Estimated by a model fitted to DFT

Crystal, Case, Functional, Remark, Thermodynamic 0/-2 level above the valence band [eV]
A-La2O3, La_i-Na_i pair, ML-predicted HSE06, shallow levels aren't counted, 5.17